At ambient conditions the ML-estimated elastic stiffness constant C33 of Fe0.01Cr1.99O3 is 305 GPa.

At ambient conditions the ML-estimated Debye temperature of BaSi12Pt4 (Im-3) is 238 K.

At ambient conditions the ML-estimated formation enthalpy of BiSeCl is -0.62 eV/atom.

At ambient conditions the ML-estimated longitudinal sound velocity of hexagonal SSnV2 (P6_3/mmc, #194) is 5.4 km·s⁻¹.

At ambient conditions the ML-estimated mean atomic volume of KCa3H8Cl7O4 is 17.30 Å³.

At ambient conditions the ML-estimated lattice constant a of hexagonal Dy3Ga2SiPd3 (space group P-62m, #189) is 0.749 nm.

At ambient conditions the ML-estimated mean atomic volume of Rb0.8Ag0.2AsSe4 is 29.0 Å³.

At ambient conditions the ML-estimated bulk modulus of CdFe2Se4 is 43.7 GPa.

At ambient conditions the ML-estimated band gap of Mg2.25Zn0.75P2 is 1.71 eV.

At ambient conditions the ML-estimated Debye temperature of MnPt2 is 195 K.

At ambient conditions the ML-estimated mean atomic volume of LiV3Se2O12 is 13.06 Å³.

At ambient conditions the ML-estimated mean atomic volume of HZnN is 11.67 Å³.